These calculated values have been blurred a little, so none is exact

| formula | space group | case | method | remark | result |
|---|---|---|---|---|---|
| quartz (silica) | No. 154 | complex formed by Hf on the Si site and the K interstitial | approximate HSE06 | the host may rearrange around Hf_Si–K_i(-1) | (+/-) thermodynamic transition level above the valence band edge 6.35 eV |
| alpha-Al2O3 | R-3c | Ga on Al's site next to Ti on Al's site | approximate HSE06 | - | (0/-) thermodynamic transition level above the valence band edge 5.69 eV |
| monoclinic zirconia | No. 14 | complex formed by Cl on the O site and Ta on the Zr site | approximate HSE06 | - | (+/0) thermodynamic transition level above the valence band edge 4.77 eV |
| m-hafnium oxide | - | complex formed by N on the O site and Nb on the Hf site | approximate HSE06 | - | (0/-) thermodynamic transition level above the valence band edge 4.13 eV |
| β-gallium oxide | - | Ca on the Ga site | approximate HSE06 | - | (0/-) thermodynamic transition level above the valence band edge 1.01 eV |
| cubic zinc selenide | - | zinc divacancy | approximate HSE06 | v_Zn–v_Zn can rearrange into a lower defect | (2-/3-) thermodynamic transition level above the valence band edge 1.71 eV |
| β-silicon nitride | - | complex formed by Ge on the Si site and Ti on the Si site | approximate HSE06 | - | (0/-) thermodynamic transition level above the valence band edge 3.75 eV |
| 4H-SiC | P63mc | B on Si's site next to C on Si's site | approximate HSE06 | - | (0/-) thermodynamic transition level above the valence band edge 1.12 eV |
| diamond (carbon) | - | complex formed by a substitutional Be impurity and a substitutional Mg impurity | approximate HSE06 | - | (-/2-) thermodynamic transition level above the valence band edge 2.94 eV |
| wurtzite GaN | P63mc | Cd on Ga's site next to P on N's site | approximate HSE06 | Cd_Ga–P_N(+4) can rearrange into a lower defect; Cd_Ga–P_N(+4) may not be converged; Cd_Ga–P_N can rearrange into a lower defect | (4+/0) thermodynamic transition level above the valence band edge 0.47 eV |
| monoclinic HZO (HfZrO4) | No. 7 | complex formed by La on the Hf site and the O vacancy, an ordered alloy | approximate HSE06 | - | (2-/3-) thermodynamic transition level above the valence band edge 5.59 eV |
| cubic yttrium oxide | No. 206 | complex formed by Ca on the Y site and N on the O site | approximate HSE06 | - | (2+/+) thermodynamic transition level above the valence band edge 2.65 eV |
| hexagonal boron nitride | - | complex formed by Si on the B site and the B vacancy | approximate HSE06 | Si_B–v_B(-3) may not be converged | (2-/3-) thermodynamic transition level above the valence band edge 5.71 eV |
| hexagonal lanthanum oxide | No. 164 | complex formed by Hf on the La site and the H interstitial | approximate HSE06 | a level of Hf_La–H_i(-1) may be missing | (0/-) thermodynamic transition level above the valence band edge 5.11 eV |
| 2H-aluminum nitride | - | complex formed by Ca on the Al site and the Al vacancy | approximate HSE06 | Ca_Al–v_Al(-4) may not be converged; Ca_Al–v_Al can rearrange into a lower defect | (3-/4-) thermodynamic transition level above the valence band edge 3.54 eV |
| orthorhombic disilicon dinitride oxide (Si2N2O) | No. 36 | complex formed by C on the N site and P on the Si site | approximate HSE06 | - | (0/2-) thermodynamic transition level above the valence band edge 5.93 eV |